ML estimates for materials that may not exist (not simulated directly)

We ran ML-HSE on tetragonal Rb2BaNp2S7 in I4/mmm and found that its estimated electronic band gap is 1.1 eV.
When a-Se-In-P-S (8 at.% In, 8 at.% P and 7 at.% S, balance Se) is calculated with ML-r2SCAN+rVV10 (remark: a learned potential made the glass), the Young modulus is 15 GPa.